Machine-learning estimates, not calculations

According to ML-estimated HSE06, a Ca-for-Hf substitution adjacent to a Lu-for-Hf substitution in polar orthorhombic HfO2 (Pca2_1) has an E_bind (Ca_{Hf}[0] + Lu_{Hf}[-] → (Ca_{Hf}-Lu_{Hf})[-], positive = bound) of 0.33 eV.
According to estimated HSE06, a Te-for-C substitution adjacent to a Te-for-C substitution in 4H-CSi (P6_3mc) (remark: shallow levels aren't counted) has an E(+/2+) - E_VBM of 2.31 eV.